- hexagonal WC(11-20) on a cubic TaN(100) substrate: ML-r2SCAN+rVV10 (remark: this method failed a lab check) separation work 4.18 J/m^2